Throughout this document, values are a machine-learned model's estimates of what the named functional would produce, not calculations or measurements. Some random noise has been added.

In the case of antimony substituting for Si where YGe (CrB type) meets Si(111) (remark: an idealized interface), the segregation energy (final minus initial energy as the dopant leaves the semiconductor interior for the best interface site) from surrogate DFT-r2SCAN is -1.17 eV.
With exchange and correlation described by surrogate DFT-r2SCAN, the impurity-modified work of separation for the Au(111)/YOF(0001) stack with 4.0e14 atoms/cm² of fluorine between the layers (remark: not checked against measurements) is 0.58 J/m2.
For zinc on a host lattice site at the interface of Si(001) with an overlayer of Gd (remark: an idealized interface), surrogate DFT-r2SCAN gives the segregation energy (energy change on moving the dopant from inside the semiconductor to its most stable interface site) as about -2.1 eV.
Using surrogate DFT-r2SCAN, we find that the interface segregation energy (referenced to the dopant inside the semiconductor, negative if the best interface site attracts it) for one hydrogen atom in an interstitial position at the interface between Ir and Si(001) (remark: an idealized interface) is -1.5 eV.
When magnesium occupying one Si site at the buried interface of HfSn-covered SiGe(110) (remark: an idealized interface) is treated with surrogate DFT-r2SCAN, the interface segregation energy (lowest-energy interface site minus semiconductor bulk site) is about -2.4 eV.
[surrogate DFT-HSE06] The E_b (neutral pair from neutral constituents, > 0 is attractive) for interstitial Cl next to interstitial Zn in diamond-cubic Ge (Fd-3m) is about 0.9 eV.
Surrogate DFT-HSE06 puts the sequential binding energy (energy with which the preformed neutral cluster holds one further neutral interstitial) for the defect in diamond-cubic germanium (Fd$\bar{3}$m) made by adding vanadium at an interstitial site to a monovacancy with one Ga substituted in its first shell at 3.11 eV.
Here the solute segregation energy (energy with the dopant at its preferred interface site less that with it in the semiconductor) for phosphorus substituting for Si at the junction of Pt2Ge and Si(001) (remark: an idealized interface) is given by surrogate DFT-r2SCAN as -1.12 eV.
[surrogate DFT-r2SCAN] The segregation energy (dopant energy at the best interface site minus that inside the semiconductor) for a substitutional selenium atom at the Si(001) face beneath a layer of Ho2Si2O7 (remark: an idealized interface; a learned potential made the glass) is -1.4 eV.
Note on the Cu(111)-on-Ti-ended Ti5Si3(10-11) interface carrying nitrogen at 9.8 atoms per nm² (remark: not checked against measurements): relaxed interfacial work of separation with surrogate DFT-r2SCAN is 1.41 J/m2.
Based on surrogate DFT-HSE06, the complex binding energy (energy released on pairing) for neutral defects for a Cd_Ge-N_i pair in zinc blende Si0.5Ge0.5 (F-43m, #216, ordered alloy) is estimated at 2.2 eV.
The surrogate DFT-r2SCAN prediction for the minimum segregation energy (interface minus semiconductor interior, at the most favourable site) of interstitial sodium at the RhO2/Ge(111) interface (remark: an idealized interface) is -1.6 eV.
For an interstitial lithium atom in the interfacial region of Pd2Ge/Ge(111) (remark: an idealized interface), the bulk-to-interface segregation energy at the surrogate DFT-r2SCAN level of theory is -1.5 eV.
For a single In3AsV defect in α-Ge (remark: all defects neutral), the surrogate DFT-HSE06 total vacancy-dopant binding energy is 4.6 eV.
The interface segregation energy (referenced to the dopant inside the semiconductor, negative if the best interface site attracts it) for Hf on Si(110) with an extra niobium atom between lattice sites at the interface (remark: an idealized interface), according to surrogate DFT-r2SCAN, is -2.8 eV.
Property: minimum segregation energy (interface minus semiconductor interior, at the most favourable site); system: nitrogen on the Ge sublattice at the interface between Nb3Ge and Ge(110) (remark: an idealized interface); surrogate DFT-r2SCAN value: -3.9 eV.
